Output of a DFT surrogate for known or invented materials (not first-principles results)

Within ML-r2SCAN+rVV10 with HSE06 band edges, the B2 TiRe(100)/tetragonal GeO<sub>2</sub>(110) contact (remark: this method failed a lab check) is found to have a φ<sub>Bn</sub> of 0.26 eV.

Within ML-HSE06 + spin-orbit coupling, the In<sub>x</sub>Al<sub>1−x</sub>As (x = 0.5625)/In<sub>x</sub>Ga<sub>1−x</sub>As (x = 0.75) heterojunction on InAs(001) (remark: this method failed a lab check) is found to have a conduction band offset E<sub>c</sub>(In<sub>0.75</sub>Ga<sub>0.25</sub>As) − E<sub>c</sub>(In<sub>0.5625</sub>Al<sub>0.4375</sub>As) of -0.53 eV.

Sr<sub>14</sub>Zn<sub>7</sub>Ag<sub>6</sub>Rh<sub>3</sub> (space group Amm2) was studied in ML-r2SCAN, where its ΔH<sub>f</sub> equals -0.26 eV atom⁻¹.

Within ML-r2SCAN+rVV10 with HSE06 band edges, Co(0001) bonded to 4H-structured SiC(10−10) is found to have a φ<sub>Bn</sub> of 1.64 eV.

Within ML-r2SCAN+rVV10, amorphous niobium zirconium silicon oxynitride (Zr/(Nb+Zr+Si) = 0.4, Si/(Nb+Zr+Si) = 0.1, N/(N+O) = 0.32) (remark: a learned potential made the glass) is found to have a density of 5.16 g/cm3.

Pt(001) on B-ended HfB2(0001) (aluminium diboride structure) was studied in ML-r2SCAN+rVV10 (remark: this method failed a lab check), where its work of separation W<sub>sep</sub> equals 5.02 J/m².

Within ML-r2SCAN+rVV10, Bi(0001) on ZrO2(001) (tetragonal zirconia structure) (remark: this method failed a lab check) is found to have a work of separation W<sub>sep</sub> of 0.35 J/m².

Within ML-r2SCAN+rVV10, a-Se<sub>0.42</sub>Ge<sub>0.39</sub>As<sub>0.13</sub>S<sub>0.06</sub> (remark: a learned potential made the glass) is found to have a density of 4.50 g/cm3.

Y<sub>6</sub>RuSn<sub>2</sub> (space group P-62m) was studied in ML-r2SCAN, where its shear modulus G equals 32.4 GPa.

perovskite PrScO<sub>3</sub>(101) deposited on orthorhombic OsAs<sub>2</sub>(001) was studied in ML-r2SCAN+rVV10 (remark: this method failed a lab check), where its work of separation W<sub>sep</sub> equals 1.61 J/m².

SrB<sub>4</sub>Te<sub>7</sub> (space group Pmn2<sub>1</sub>) was studied in ML-r2SCAN, where its conduction-band effective mass equals 0.55 mₑ.

Ca<sub>3</sub>YZn<sub>4</sub> (space group Amm2) was studied in ML-r2SCAN, quasi-harmonic to first order, where its mean linear thermal expansion coefficient at 300 K from r2SCAN equals 17.9 ppm/K.

TlInTe<sub>2</sub>O<sub>8</sub> (space group P-3m1) was studied in ML-HSE06, where its electronic contribution to the dielectric constant equals 3.07.

The (110) surface of GaAs3O6 (space group Cmc21) was studied in ML-RPBE, where its RPBE adsorption energy of N equals 2.27 eV.

amorphous tungsten germanium oxynitride (Ge/(W+Ge) = 0.36, N/(N+O) = 0.07) was studied in ML-r2SCAN (remark: a learned potential made the glass), where its static dielectric constant ε<sub>0</sub> equals 8.9.

W<sub>4</sub>TcCo<sub>6</sub>Si (0001) (space group R-3m) was studied in ML-RPBE, where its RPBE adsorption energy of N equals -1.13 eV.